Surrogate-model predictions

[estimated HSE06] monoclinic ZrO2, S_O-Cu_i pair: binding energy (positive if they attract) (S_O(0) + Cu_i(+2) → S_O–Cu_i(+2)) = 0.46 eV
[estimated HSE06] polar orthorhombic HfO2, Se on O's site next to Zr on Hf's site: energy lowering upon pairing, Se_O(+2) + Zr_Hf(0) → Se_O–Zr_Hf(+2) = 0.06 eV
[ML-HSE06] rutile GeO2, complex of Lu in place of one Ge atom and a N atom at an interstitial site: binding energy with pair and constituents neutral = 2.23 eV
[ML-HSE06] diamond, Al on C's site next to interstitial Cr (remark: shallow levels aren't counted): location of ε(+1/0) above the valence band edge = 3.06 eV
[estimated HSE06] InGaZnO4 in P2/m, first-neighbour pair formed by one N atom in place of a host O atom and Si on the Zn sublattice, an ordered alloy: fixed-charge binding energy (q = +4) = -0.96 eV
[ML-predicted HSE06] low quartz (SiO2), N_O-Sb_Si pair: charge-neutral pair binding energy = 3.67 eV
[estimated HSE06] monoclinic Ga2O3, P-on-O substitution next to the Ta_Ga substitutional defect: binding energy for E_F pinned at mid-gap = 0.04 eV
[ML-estimated r2SCAN] 4H-SiC, Hf atom at an interstitial site [+1]: hopping barrier for long-range diffusion = 2.13 eV